Provenance: each value below was estimated by a machine-learned model emulating the named method, and none was calculated or measured. Some random noise has been added.

Evaluating the relaxed work of separation (impurity left on the energetically preferred surface) for an interface holding 1.1e15 atoms/cm² of B between NiAl(110) and Si-ended CoSi(111) (FeSi structure) (remark: this method has passed no lab check, and failed one on pairs that react) with ML-r2SCAN+rVV10 gives 2.9 J/m2.
With the ML-r2SCAN+rVV10 functional, the interfacial work of separation for Rh(111) in contact with monazite-type LaPO4(010) across an interface containing a sheet density of 4.6e14 F atoms per cm² (remark: this method failed a lab check: a work of adhesion's change between two substrates) works out to 1.4 J/m².
The ML-HSE06 data give the binding energy for a defect pair in Sc2O3 with the Ti_Sc substitutional defect next to Y at a site normally held by Sc (remark: all defects neutral) as 1.0 eV.
The table lists the ML-r2SCAN segregation energy (best interface site versus semiconductor bulk, negative values favour pile-up) for the LaGe/Ge(001) interface with interstitial Fe (remark: an idealized interface) as -2.2 eV.
For the 1NN complex of the Li interstitial with the Te_O substitutional defect in rutile TiO2, the neutral-state binding energy expected from ML-HSE06 is about -0.76 eV.
In the ML-r2SCAN+rVV10 description of GeO2(101) (rutile structure) coated with Pt(111), with B at an areal density of 9.7 nm^-2 at the boundary (remark: this method failed a lab check: a work of adhesion's change between two substrates), the interfacial work of separation is 2.60 J/m².
Estimated film-substrate work of separation (including relaxation, with the impurity remaining on the surface where it is more stable) for Rh(001) on bixbyite-type Sc2O3(110) with 8.8 B atoms per square nanometre between them (remark: not checked against measurements) (ML-r2SCAN): 1.52 J/m2.
With the ML-r2SCAN functional, the relaxed work of separation for Sn(100) bonded to spinel-type ZnAl2O4(001) with N at a coverage of 0.29 ML in between (remark: not checked against measurements) works out to 0.47 J/m2.
Within ML-HSE06, the binding energy (energy released when two neutral defects form a neutral pair) for a single Bi atom replacing As and La on the In sublattice in adjacent positions in the InGaAs2 lattice comes to 0.3 eV.
